{"compound": "RbBiSnS4", "space_group": "P21/c", "system": "(010) surface, from the bulk band edges", "method": "ML-r2SCAN+rVV10", "IP [eV]": 6.02}
{"compound": "AgPt₃₁Ti₁₆", "space_group": "C2, no. 5", "method": "ML-r2SCAN", "predicted bandgap energy [eV]": 0.00}
{"compound": "CaGa₃NaP₄", "space_group": "Pmm2, no. 25", "method": "ML-r2SCAN", "modulus of rigidity (G) [GPa]": 36.5}
{"compound": "trirutile MgO₆Ta₂", "system": "vanadium on the tantalum site", "method": "ML-r2SCAN with HSE06 band edges", "remark": "further charges may be stable", "ε(-/0) − Ev [eV]": 2.33}
{"compound": "Cd₂F₈Pu", "space_group": "I-4, no. 82", "method": "ML-r2SCAN+U", "predicted bandgap energy [eV]": 2.26}
{"compound": "Co₂Fe₃Mn₆Pt₄", "space_group": "P4/mmm, no. 123", "method": "ML-r2SCAN", "plasma frequency ωp [eV]": 3.73}
{"compound": "Gd₃MoO₇(203) slab", "space_group": "P2₁2₁2₁, no. 19", "system": "from the bulk band edges", "method": "ML-r2SCAN+U", "IP [eV]": 5.00}
{"compound": "nitinol deposited on silicon (111), with interfacial Sb", "method": "ML-r2SCAN", "interfacial energy [J m⁻²]": 0.01}
{"compound": "Ce₂O₇Y₂", "space_group": "Fd-3m, no. 227", "method": "ML-HSE06, on the structure from r2SCAN", "ion-clamped dielectric constant": 4.54}
{"compound": "Fm-3m Pt(100) on Fm-3m K2S(111)", "method": "ML-r2SCAN+rVV10 with HSE06 band edges", "remark": "this method failed a lab check", "electron Schottky barrier [eV]": 0.88}
{"compound": "In0.5Al0.5As/InSb on In0.4375Ga0.5625Sb(001)", "method": "ML-HSE06+SOC", "remark": "this method failed a lab check", "conduction-band offset (InSb minus In₀.₅Al₀.₅As) [eV]": 0.25}
{"compound": "Na₂S₆Sc₂Zr", "space_group": "P-1, no. 2", "method": "ML-r2SCAN+rVV10", "formation energy from the elements [eV per atom]": -1.97}
{"compound": "Ta2MoO6", "space_group": "C2/m", "system": "Ta migration by the interstitial mechanism, charge: 1, path: the easiest", "method": "ML-HSE06 on a learned potential's paths", "activation energy for migration [eV]": 1.84}
{"compound": "AlGaLi₄O₁₀Pa₂(011) slab", "space_group": "Pmc2₁, no. 26", "method": "ML-r2SCAN", "surface energy σ [J m⁻²]": 0.97}
{"compound": "AsCl₆NaTl₂(0001) slab", "space_group": "R-3, no. 148", "method": "ML-r2SCAN+rVV10", "surface energy σ [J m⁻²]": 0.20}
{"compound": "Cl₄K₂Sn", "space_group": "Cmmm, no. 65", "method": "ML-r2SCAN and r2SCAN+rVV10", "static relative permittivity": 10.0}
{"compound": "Ga₃P₃Si₉SnW₈", "space_group": "Cmm2, no. 35", "method": "ML-r2SCAN", "formation energy from the elements [eV per atom]": -0.25}
{"compound": "BiMg₂O₆P", "space_group": "Cmcm, no. 63", "method": "ML-r2SCAN", "ion-clamped dielectric constant": 3.34}
{"compound": "In₅Se₇", "space_group": "C2/m, no. 12", "method": "ML-r2SCAN", "room-temperature resistivity [μΩ·cm]": 119}
{"compound": "triiron silicide deposited on diamond (110)", "method": "ML-r2SCAN with HSE06 band edges", "remark": "this method failed a lab check", "electron Schottky barrier [eV]": 4.21}
{"compound": "GeSe₂(110) slab", "space_group": "Fd-3m, no. 227", "method": "ML-r2SCAN", "surface energy σ [J m⁻²]": 0.18}
{"compound": "AuSb2 on InGaP2(110)", "method": "ML-r2SCAN with HSE06 band edges", "remark": "this method failed a lab check", "electron Schottky barrier [eV]": 1.00}
{"compound": "Fe₁₂Na₁₂O₄₈SeTe₇", "space_group": "R-3, no. 148", "method": "ML-HSE06", "predicted bandgap energy [eV]": 3.39}
{"compound": "Fe₈NTe₈", "space_group": "Fmmm, no. 69", "method": "ML-HSE06", "predicted bandgap energy [eV]": 0.10}
{"compound": "ruthenium (10-11) grown on Cu₂MgSiS₄ (010)", "method": "ML-r2SCAN+rVV10", "remark": "this method failed a lab check", "ideal work of separation [J m⁻²]": 1.90}
{"compound": "K2NpO2Cl4", "space_group": "P2221", "method": "ML-r2SCAN", "ion-clamped dielectric constant (r²SCAN)": 2.74}
{"compound": "ZnO-SiO₂-In₂O₃-Ga₂O₃ glass (molar ratio 55.2:29.9:8.6:6.3)", "method": "ML-r2SCAN", "remark": "a learned potential made the glass", "total dielectric constant (electronic + ionic)": 10.4}
{"compound": "CrCu₄Pt", "space_group": "P4/mmm, no. 123", "method": "ML-r2SCAN", "plasma frequency ωp [eV]": 4.38}
{"compound": "Al₅HfZn₂", "space_group": "C2/m, no. 12", "method": "ML-r2SCAN", "plasma frequency ωp [eV]": 5.35}
{"compound": "InN₃Y₂", "space_group": "Cmc2₁, no. 36", "system": "yttrium self-interstitial (Yᵢ)", "method": "ML-r2SCAN with HSE06 band edges", "remark": "further charges may be stable", "ε(0/+) − Ev [eV]": 2.16}
{"compound": "Te₅₈Si₄₀Sb₂ glass", "method": "ML-HSE06", "remark": "a learned potential made the glass", "predicted bandgap energy with band tails omitted [eV]": 1.77}
{"compound": "Fe₂OS₂", "space_group": "P2₁/c, no. 14", "method": "ML-r2SCAN and HSE06", "static relative permittivity": 16.3}